According to ML-r²SCAN+rVV10, MgCd₂Te₃ (No. 9) has a shear modulus of 13 GPa.